Formula, Space group, System, Theory, Remark, Result
BaCr3Ge2Mo3Ir6, Imma, -, ML-r²SCAN, -, formation energy per atom -0.27 eV atom⁻¹
SrYBiO5, P21/c, at 300 K, ML-r²SCAN, -, monoisotopic lattice thermal conductivity 2.59 W/m·K
monolayer PtSe2 on a Pt3Sn(111) electrode, -, -, ML-r2SCAN+rVV10 with HSE06 band edges, this method failed a lab check, ΦBn 0.95 eV
monolayer BiOBr on an Au(110) electrode, -, -, ML-r2SCAN+rVV10, -, Wad (unrelaxed) 0.45 J/m²